These calculated values have been blurred a little, so none is exact

monoclinic HfO2, nearest-neighbour configuration of N at a site normally held by O and C substituting for O by approximate HSE06 (remark: a level of C_O–N_O may be missing) -> binding energy (positive if they attract) (C_O(+3) + N_O(-1) → C_O–N_O(+2)) 2.71 eV
3C-SiC, vacancy of Si next to interstitial H by approximate HSE06 (remark: v_Si–H_i can rearrange into a lower defect) -> position of the 0/-1 level above the VBM 2.23 eV
wurtzite GaN, Ca on Ga's site next to S on N's site by approximate HSE06 -> transition level above valence band (+1/0) 0.11 eV
α-Al2O3, 1NN complex of substitutional Ti on the Al site with C at a site normally held by O by approximate HSE06 (remark: C_O–Ti_Al(+4) may not be converged) -> ε(+4/+3) − E_V 1.19 eV